# Learned estimates of DFT results for known or invented materials (not first-principles results)

sodium antimonate/Ba0.5Sr0.5TiO3 heterojunction, coherently strained to (001)-oriented LaGaO3 / an ML model of a dielectric-dependent hybrid with spin–orbit coupling (remark: this method failed a lab check) / valence band offset of NaSbO3 with respect to Ba0.5Sr0.5TiO3: -1.18 eV
Al7Ga24InN32 [#1] / ML-r2SCANh / estimated band gap: 3.49 eV
GaCa6Sb2 [#189] / ML-r2SCAN+rVV10 / bulk modulus: 37.2 GPa
Ta3Al/a-Al2O3 / ML-DFT (r2SCAN) (remark: a learned potential made the glass; this method failed a lab check) / effective work function of the metal on the dielectric: 3.80 eV
In2ThAs2 [#11] / ML-r2SCAN+rVV10 / formation energy: -0.73 eV atom⁻¹
Y2Ge3Se6 [#12], point defect V(Se)[0], Se-rich chemical potentials / ML-HSE06+D3 / defect formation enthalpy ΔH_f: 3.05 eV
SrGe [P212121], Sr vacancy / ML-hybrid DFT (HSE06) (remark: further charges may be stable) / (1-/0) acceptor level above the valence band: 0.04 eV
BaNi2As2 [I4/mmm] / ML-DFT (LDA) / estimated band gap: 0.00 eV
Bi3AcO6 [#148], (11-20) face / ML-DFT (r2SCAN) / IP: 4.66 eV
Rb6Ge3TeSe7 [P212121] / ML-r2SCAN+rVV10 / shear modulus G: 8.1 GPa
ordered Ga2Te0.5Se1.5S [#2] / ML-r2SCAN and r2SCAN+rVV10 / high-frequency dielectric constant ε_∞: 6.30
YTl3Cl6 [#5] / ML-r2SCAN+rVV10 / effective mass of electrons: 0.92 m_e
GaZr2Sb3 [#44] / ML-DFT (r2SCAN) / shear modulus G: 61 GPa
Ta8Ti [#148], (0001) face / ML-DFT (r2SCAN) / workfunction: 3.77 eV
Li2Ni5MnO8 [P4122] / ML-r2SCAN+U and HSE06 / high-frequency dielectric constant ε_∞: 5.17
ZnO-Ta2O5 glass (30.7 mol% Ta2O5, balance ZnO) / ML-r2SCAN+rVV10 (remark: a learned potential made the glass) / Young's modulus of elasticity: 92 GPa
Fe7Ge [#42], (113) face / ML-DFT (r2SCAN) / γ_surf: 2.16 J/m^2
ordered LuMgInTe1.8Se1.2 [#166], point defect Lu(Se) / ML-r2SCAN+rVV10 with HSE06 band edges (remark: further charges may be stable) / (1-/0) acceptor level above the valence band: 0.57 eV
ordered Ge0.25Si0.75C [#31] / ML-HSE06+D3 / estimated band gap: 3.28 eV
BePrPO [#129] / ML-DFT (r2SCAN) / shear modulus G: 56 GPa
Ca0.5Pb0.5ZrO3/Ba0.5Ca0.5Zr0.75Ge0.25O3 heterojunction, coherently strained to (001)-oriented SrTiO3 / an ML model of a dielectric-dependent hybrid with spin–orbit coupling (remark: this method failed a lab check) / conduction band offset of Ba0.5Ca0.5Zr0.75Ge0.25O3 with respect to Ca0.5Pb0.5ZrO3: -0.08 eV
Ga11Y12AsS36 [#6] / ML-HSE06+D3 / estimated band gap: 2.55 eV
Ag2Ti5Sb2 [#64], (100) face / ML-RPBE / DFT-RPBE adsorption energy E_ads of N: -1.95 eV
Mg2HgSb2 [Ibam], Mg vacancy / ML-hybrid DFT (HSE06) (remark: further charges may be stable) / (1-/0) acceptor level above the valence band: 0.02 eV